Surrogate-model predictions

With surrogate r2SCAN+rVV10, we obtain for a film of orthorhombic CaAg(001) on cubic CdS(100) (remark: this method failed a lab check: work of separation) an ideal work of separation (W_sep) of 1.66 J/m^2.

Calculations on a film of B2 NdZn(111) on corundum-type Cr2O3(0001) with surrogate r2SCAN+rVV10 (remark: this method failed a lab check: work of separation) yield an ideal work of separation (W_sep) of 3.4 J/m^2.

Calculations on V(110) on PbWO4(001) (scheelite structure) with surrogate r2SCAN+rVV10 (remark: this method failed a lab check: a work of adhesion's change between two substrates) yield a separation work of 2.58 J/m^2.

Calculations on Pbam Y4C5(010) on P63/mmc Tm(0001) with surrogate r2SCAN+rVV10 yield an ideal work of separation (W_sep) of 3.01 J/m^2.